{"formula": "LiLaTh2N4", "sg": "Cmcm", "case": "(130) surface", "xc": "ML-r2SCAN", "ionization potential (IP) [eV]": 2.9}
{"formula": "Ga8SbAs7", "sg": "F-43m, No. 216", "xc": "ML-r2SCAN", "remark": "without LO-TO splitting", "highest-frequency Γ mode without LO–TO splitting [cm^-1]": 262}